LuMgBe(PO₄)F₄ (Cm, monoclinic) was studied in ML-r²SCAN, where its predicted band gap equals 6.31 eV.
InFeBiPd₆ (Cmmm, orthorhombic) was studied in ML-r²SCAN, where its predicted band gap equals 0.00 eV.
PdNb₂Xe₅F₂₂ (Fmmm, orthorhombic) was studied in ML-r²SCAN, where its predicted band gap equals 1.75 eV.
Within ML-r2SCAN+rVV10, CdAs₃PH₆O₆ (P-1, triclinic) is found to have a predicted band gap of 3.91 eV.
Within ML-r2SCAN+rVV10, LiCaBr₃ (P2₁/m, monoclinic) is found to have a predicted band gap of 5.18 eV.
Ti6IrC4 (Cmcm) was studied in ML-r²SCAN, where its predicted band gap equals 0.00 eV.
Ca₂MgNi₈B₇ (P-4m2, tetragonal) was studied in ML-r²SCAN, where its predicted band gap equals 0.00 eV.
La₄Y₄Sc (I4/mmm, tetragonal) was studied in ML-r²SCAN, where its predicted band gap equals 0.00 eV.
Ge₂SbAs₃ (Pbam, orthorhombic) was studied in ML-r²SCAN, where its predicted band gap equals 0.93 eV.
C₁₂H₁₅O₂S₄Sb (P-1, triclinic) was studied in ML-r2SCAN+rVV10, where its predicted band gap equals 2.61 eV.
InCuO (P2₁/c, monoclinic) was studied in ML-r2SCAN+U, where its predicted band gap equals 0.00 eV.
Within ML-r²SCAN, LaNi5Si2 (Immm) is found to have a predicted band gap of 0.00 eV.